## orthorhombic Sr$_{4}$Au$_{3}$Br (strontium gold bromide) (space group Cmmm, No. 65)
ML-DFT (r2SCAN) results
Re(ε) at 633 nm: -5.3

## monoclinic BaLiFeF$_{7}$ (barium lithium iron fluoride) (space group Cc, No. 9)
ML-r2SCAN+U results
bulk modulus (K): 44 GPa

## orthorhombic FeAgSe (iron silver selenide) (space group P2$_{1}$2$_{1}$2$_{1}$, No. 19)
ML-DFT (r2SCAN) results
spontaneous magnetization: 0.000 T

## InGaAs (In fraction 0.6875)/In$_{0.1875}$Al$_{0.8125}$As$_{0.875}$P$_{0.125}$ heterojunction on a (001) InSb substrate
ML-HSE06+SOC results
estimated E$_{g}$(second layer): 0.315 eV

## LiGeAsH3Br3 (space group Pc)
ML-hybrid DFT (HSE06) results
magnetization M: 0.000 μ_B/atom

## Ag2ZnBr4 (space group Pnma)
ML-hybrid DFT (HSE06) results
optical anisotropy Δn: 0.037

## KGdS2 (space group R-3m)
ML-r2SCAN+rVV10 shifted to the HSE06 gap results
threshold energy for direct absorption of 1 per micrometer: 3.65 eV

## tetragonal Y$_{2}$MgSi$_{3}$P$_{3}$Pd (space group I4mm, No. 107)
ML-DFT (r2SCAN) results
solar absorptance of an opaque sample: 48.9 %